Estimated by a model fitted to DFT

At the estimated r²SCAN+rVV10 level, a TbZn (110)/RbHoO$_2$ (0001) stack (remark: this method failed a lab check: work of separation) shows a work per unit area to separate the interface into two free surfaces of 0.32 J m-2.

At the estimated r²SCAN+rVV10 level, CuPd(110) on Pd2Si(0001) (Fe2P structure) (remark: this method has passed no lab check, and failed one on pairs that react) shows a reversible work per unit area to separate the interface into two free surfaces of 3.08 J m-2.

At the estimated r²SCAN+rVV10 level, I4/mmm TiAl3(112) on I4/mmm TiH2(101) shows a work per unit area to separate the interface into two free surfaces of 2.33 J m-2.

According to estimated r²SCAN+rVV10, a Bi$_2$Ir$_2$O$_7$ (111)/Sb$_2$Te$_2$Se (0001) stack (remark: this method failed a lab check: work of separation) has a work per unit area to separate the interface into two free surfaces of 0.76 J m-2.

According to estimated r²SCAN+rVV10, the Ni (001)/AlF$_3$ (01$\bar{1}$2) (rhombohedral trifluoride structure) interface (remark: this method failed a lab check: a work of adhesion's change between two substrates) has a reversible work per unit area to separate the interface into two free surfaces of 0.49 J m-2.

According to estimated r²SCAN+rVV10, an InTe (111)/YB$_2$ (10$\bar{1}$0) stack has a work per unit area to separate the interface into two free surfaces of 2.1 J m-2.

At the estimated r²SCAN+rVV10 level, the Na (110)/PdCoO$_2$ (01$\bar{1}$2) (delafossite structure) interface (remark: this method has passed no lab check, and failed one on pairs that react) shows a reversible work per unit area to separate the interface into two free surfaces of 1.45 J m-2.

According to estimated r²SCAN+rVV10, a Pd$_{16}$S$_7$ (110)/HoTe (100) stack has a work per unit area to separate the interface into two free surfaces of 2.2 J m-2.

According to estimated r²SCAN+rVV10, a TiSe$_2$ (0001)/Mo$_2$C (101) stack has a work per unit area to separate the interface into two free surfaces of 2.07 J m-2.

According to estimated r²SCAN+rVV10, a Hf (10$\bar{1}$1)/Hf$_3$Al$_3$C$_5$ (0001) stack has a work per unit area to separate the interface into two free surfaces of 3.83 J m-2.

At the estimated r²SCAN+rVV10 level, Fm-3m Co2MnSi(110) on I-42d CuInS2(101) (remark: this method failed a lab check: work of separation) shows a work per unit area to separate the interface into two free surfaces of 1.71 J m-2.

At the estimated r²SCAN+rVV10 level, a SrAgP (10$\bar{1}$4)/CsF (100) stack shows a work per unit area to separate the interface into two free surfaces of 0.59 J m-2.

At the estimated r²SCAN+rVV10 level, an YAg (110)/cubic CdS (110) stack (remark: this method failed a lab check: work of separation) shows a work per unit area to separate the interface into two free surfaces of 1.89 J m-2.

At the estimated r²SCAN+rVV10 level, a WC (10$\bar{1}$0)/TmNiSb (100) stack (remark: this method failed a lab check: work of separation) shows a work per unit area to separate the interface into two free surfaces of 3.01 J m-2.

According to estimated r²SCAN+rVV10, a VNi$_3$ (001)/TaSe$_3$ (001) stack has a work per unit area to separate the interface into two free surfaces of 2.17 J m-2.

At the estimated r²SCAN+rVV10 level, a RbPrSe$_2$ (10$\bar{1}$4)/RbHoS$_2$ (10$\bar{1}$1) stack shows a work per unit area to separate the interface into two free surfaces of 0.52 J m-2.

According to estimated r²SCAN+rVV10, a LaGa$_2$ (10$\bar{1}$2)/Ta$_2$B (211) stack has a work per unit area to separate the interface into two free surfaces of 2.9 J m-2.

According to estimated r²SCAN+rVV10, Pnma TaVO5(100) on P-3m1 CaMg2Sb2(10-11) has a work per unit area to separate the interface into two free surfaces of 0.5 J m-2.

According to estimated r²SCAN+rVV10, a Ti$_2$AlC (0001)/TaO$_2$ (101) stack has a work per unit area to separate the interface into two free surfaces of 3.29 J m-2.

According to estimated r²SCAN+rVV10, a NiSb (10$\bar{1}$0)/Au$_2$O$_3$ (010) stack (remark: this method failed a lab check: work of separation) has a work per unit area to separate the interface into two free surfaces of 2.53 J m-2.

According to estimated r²SCAN+rVV10, a ScB$_{12}$ (110)/Cr$_3$Si (110) stack has a work per unit area to separate the interface into two free surfaces of 6.09 J m-2.

According to estimated r²SCAN+rVV10, a PrCd (110)/Ti$_2$N (111) stack has a work per unit area to separate the interface into two free surfaces of 2.58 J m-2.

At the estimated r²SCAN+rVV10 level, a Sr$_2$Nb$_5$O$_9$ (001)/ZnAl$_2$Te$_4$ (100) stack (remark: this method failed a lab check: work of separation) shows a work per unit area to separate the interface into two free surfaces of 0.68 J m-2.

At the estimated r²SCAN+rVV10 level, a SrMg (100)/Ni$_3$Se$_2$ (10$\bar{1}$1) stack shows a work per unit area to separate the interface into two free surfaces of 2.07 J m-2.